orthorhombic perovskite TbGaO3, migration of the O vacancy, ion charge: -2, path: the easiest / ML-r²SCAN on a learned potential's paths / diffusion barrier: 0.56 eV
Ga7LuAs8 (F-43m), interstitial Lu (Lu_i) diffusion, ion charge: 3, path: the easiest / ML-HSE06 on a learned potential's paths / diffusion barrier: 1.30 eV
Sc3Zn3C (Fd-3m), migration of the Zn vacancy, path: the easiest / ML-r²SCAN on a learned potential's paths / diffusion barrier: 0.75 eV
B2S2O9 (C2), B migration by the vacancy mechanism, charge: 1, path: the easiest / ML-HSE06 on a learned potential's paths / diffusion barrier: 1.79 eV
Ag2KGaTe4 (I-42m), Ag migration by the interstitial mechanism, charge: 1, path: the easiest / ML-r²SCAN+rVV10 on a learned potential's paths / diffusion barrier: 0.15 eV
Ga4O3 (Pnnm), interstitial O (O_i) diffusion, path: the easiest / ML-r²SCAN+rVV10 on a learned potential's paths / diffusion barrier: 0.98 eV
NaScV2O7 (C2), Sc migration by the vacancy mechanism, charge: 1, path: the easiest / ML-r²SCAN on a learned potential's paths / diffusion barrier: 1.89 eV
FrGa3 (I-4m2), migration of the Ga vacancy, path: the easiest / ML-r²SCAN on a learned potential's paths / diffusion barrier: 0.68 eV
PbPtTe2 (P4/mmm), Pt migration by the vacancy mechanism, charge: 2, path: the easiest / ML-r²SCAN+rVV10 on a learned potential's paths / diffusion barrier: 1.50 eV
Pb2Zr3O8 (C2/m), interstitial Pb (Pb_i) diffusion, ion charge: 2, path: the easiest / ML-r²SCAN+rVV10 on a learned potential's paths / diffusion barrier: 0.51 eV
gallium antimonate (GaSbO4) (C2/m), migration of the Ga vacancy, ion charge: 3, path: the easiest / ML-r²SCAN on a learned potential's paths / diffusion barrier: 1.84 eV
magnesium hexafluoroantimonate (MgSb2F12) (P-1), interstitial Mg (Mg_i) diffusion, ion charge: 2, path: the easiest / ML-HSE06 on a learned potential's paths / diffusion barrier: 1.77 eV
ordered Sr2Sn0.25Ge0.75 (Cc), interstitial Sn (Sn_i) diffusion, path: the easiest / ML-HSE06 on a learned potential's paths / diffusion barrier: 0.73 eV
HgS (P42/m), Hg migration by the vacancy mechanism, charge: 2, path: the easiest / ML-r²SCAN on a learned potential's paths / diffusion barrier: 0.53 eV
AlSb (F-43m), Al migration by the vacancy mechanism, charge: 3, path: the easiest / ML-r²SCAN+rVV10 on a learned potential's paths / diffusion barrier: 1.63 eV
dimagnesium silicate (Mg2SiO4) (Pmma), migration of the Mg vacancy, ion charge: 2, path: the easiest / ML-HSE06 on a learned potential's paths / diffusion barrier: 0.66 eV
Bi3AsS6 (R3), interstitial S (S_i) diffusion, path: the easiest / ML-HSE06 on a learned potential's paths / diffusion barrier: 0.62 eV
Sr2XeF8 (P4/mnc), F migration by the interstitial mechanism, charge: -1, path: the easiest / ML-HSE06 on a learned potential's paths / diffusion barrier: 0.46 eV
Ac6Zn4O13 (Cm), migration of the Zn vacancy, ion charge: 2, path: the easiest / ML-r²SCAN on a learned potential's paths / diffusion barrier: 1.92 eV
BaBi2O6 (P21212), Ba migration by the vacancy mechanism, charge: 2, path: the easiest / ML-r²SCAN on a learned potential's paths / diffusion barrier: 1.78 eV
HfSi3O8 (P-1), O migration by the vacancy mechanism, charge: -2, path: the easiest / ML-r²SCAN on a learned potential's paths / diffusion barrier: 1.00 eV
BaY2S4 (Pnma), interstitial S (S_i) diffusion, path: the easiest / ML-r²SCAN on a learned potential's paths / diffusion barrier: 0.47 eV
Ir7Bi4S4 (C2/m), interstitial S (S_i) diffusion, path: the easiest / ML-r²SCAN on a learned potential's paths / diffusion barrier: 0.89 eV
Mg2Zn4Te3Se2S (Cm), migration of the Zn vacancy, ion charge: 2, path: the easiest / ML-HSE06 on a learned potential's paths / diffusion barrier: 0.93 eV
Mg2Sn (Pnma), Mg migration by the interstitial mechanism, path: the easiest / ML-r²SCAN on a learned potential's paths / diffusion barrier: 0.17 eV
ordered Cd0.25Zn0.75O (P-43m), interstitial O (O_i) diffusion, path: the easiest / ML-HSE06 on a learned potential's paths / diffusion barrier: 1.11 eV
HgSr3Se4 (P-43m), interstitial Sr (Sr_i) diffusion, ion charge: 2, path: the easiest / ML-r²SCAN on a learned potential's paths / diffusion barrier: 0.66 eV
TiW3 (Fm-3m), migration of the W vacancy, path: the easiest / ML-r²SCAN on a learned potential's paths / diffusion barrier: 2.51 eV
tantalum diphosphide (TaP2) (C2/m), migration of the P vacancy, path: the easiest / ML-r²SCAN on a learned potential's paths / diffusion barrier: 0.86 eV
Mg3Al6ZnTe13 (P-1), interstitial Te (Te_i) diffusion, path: the easiest / ML-r²SCAN+rVV10 on a learned potential's paths / diffusion barrier: 0.44 eV
MoSi2N4 (R3m), migration of the N vacancy, ion charge: 2, path: the easiest / ML-HSE06 on a learned potential's paths / diffusion barrier: 2.13 eV
PtHf4N3 (P63/mmc), Hf migration by the vacancy mechanism, path: the easiest / ML-r²SCAN on a learned potential's paths / diffusion barrier: 2.60 eV